Within ML-DFT-r2SCAN, hexagonal TmAgPb in P-62m is found to have an incompressibility of 75 GPa. orthorhombic La16Sc24Zn21Sn3 in Cmcm was studied in ML-DFT-r2SCAN, where its electrical resistivity at 300 K equals 215 micro-ohm cm. amorphous Sb oxide was studied in ML-DFT-r2SCAN (remark: a learned potential made the glass), where its estimated bandgap with tail states equals 2.31 eV. Interstitial H in SrLa2Al2O7 in I4/mmm (in the growth that favours it most) was studied in ML-r2SCAN with HSE06 band edges (remark: further charges may be stable), where its defect formation energy at mid-gap equals 0.96 eV. Within ML-r2SCAN+rVV10 with HSE06 band edges, Ti on Cd's site in Ag2CdSnS4 in Pc (remark: further charges may be stable) is found to have an E(+1/0) - E_VBM of 1.39 eV. triclinic Lu3TaO7 in P-1 was studied in ML-DFT-r2SCAN, where its modulus of elasticity in shear equals 93 GPa. Within ML-r2SCAN+rVV10, a-Ti-Nb-Mg-O (cation ratio Ti:Nb:Mg = 72:21:7) (remark: a learned potential made the glass) is found to have a ρ of 4.10 g/cm³. Within ML-r2SCAN+rVV10, Mn at infinite dilution in rhombohedral Sb in R-3m is found to have a heat of solution ΔH_sol from the pure element of 0.63 eV. The point defect V_Pt⁰ in monoclinic Pd4Pt2Bi in C2/m (under platinum-rich conditions) was studied in ML-DFT-r2SCAN, where its formation energy equals 0.55 eV. monolayer ZrS2 on ZrSiTe was studied in ML-r2SCAN+rVV10, where its unrelaxed separation energy per unit area equals 0.26 J/m^2. Within ML-HSE06 + spin-orbit coupling, AlP0.3125As0.6875/GaSb0.75As0.25 on InP(001) (remark: this method failed a lab check) is found to have a band offset VBM(AlAs0.6875P0.3125) − VBM(GaAs0.25Sb0.75) of -1.13 eV. Within ML-DFT-r2SCAN, the (100) surface of MgAl2As2Te in Cmc21 is found to have a surface energy per unit area of 0.51 J/m^2. Al0.1875Ga0.8125As0.8125P0.1875/Ga0.4375In0.5625As on InAs0.4375P0.5625(001) was studied in ML-HSE06 + spin-orbit coupling (remark: this method failed a lab check), where its band offset VBM(Al0.1875Ga0.8125As0.8125P0.1875) − VBM(In0.5625Ga0.4375As) equals 0.08 eV. Cs3KPtS in Pmc21 was studied in ML-DFT-HSE06, where its estimated energy gap equals 2.39 eV. Within ML-DFT-r2SCAN, the LaTl/HfO2 interface, interfacial oxygen 7 nm⁻² (remark: a learned potential made the glass) is found to have an unrelaxed interfacial separation energy per unit area of 3.46 J/m^2. rhombohedral Re4Zn in R-3 was studied in ML-DFT-r2SCAN, where its formation energy from the elements equals 0.09 eV atom⁻¹.